Estimates from a network trained on simulations for materials that may not exist (not simulated directly).

Compound, Space group, System, Method, Remark, Result
BeAl2O4(010) (Pnma) covered by NbB(010) (Cmcm), -, -, ML-r2SCAN+rVV10 with HSE06 band edges, this method failed a lab check, Schottky barrier Φn 3.16 eV
silver metasilicate (Ag2SiO3), Imm2, (101) facet, "ML-BEEF-vdW, on RPBE's structures", -, H adsorption energy (BEEF-vdW) -0.58 eV
Al0.375Ga0.625As0.0625Sb0.9375/In0.6875Al0.3125P heterojunction grown on AlAs0.3125Sb0.6875(001), -, -, ML-HSE06 + spin-orbit coupling, this method failed a lab check, conduction band offset (In0.6875Al0.3125P relative to Al0.375Ga0.625As0.0625Sb0.9375) -0.41 eV
BiLu2O, R-3m, (01-15) surface, ML-r2SCAN, -, WF 3.36 eV
(112)-oriented AlC2P surface, P-4m2, -, ML-r2SCAN, -, E_vac − E_VBM 5.30 eV
IrCaSr2O6, P21/c, -, ML-r2SCAN and HSE06, -, static k value 16.7
interface between Ca3Au and BP(110), -, -, ML-r2SCAN with HSE06 band edges, this method failed a lab check, Schottky barrier Φn 1.28 eV
Cd4Zn4Mg9Ba3Te20, P-1, -, ML-r2SCAN, -, formation energy -0.98 eV per atom
(110)-oriented GaScBa2O5 surface, Imma, from the bulk band edges, ML-HSE06, -, E_vac − E_VBM 4.83 eV
amorphous Si75Sc19Y6 oxynitride with 20% N, -, -, an ML model of a learned potential, -, ρ 2.84 g/cc
HfNF, P4/nmm, -, ML-r2SCAN+rVV10, -, predicted band gap 2.40 eV
a-In7Se73Sn14Te6, -, -, ML-r2SCAN+rVV10, a learned potential made the glass, ρ 4.89 g/cc